Surrogate-model predictions

silicon, nearest-neighbour pair of a single Na interstitial and a single Bi atom replacing Si
functional: ML-predicted HSE06
remark: shallow levels aren't counted
transition level above valence band (+1/0): 0.95 eV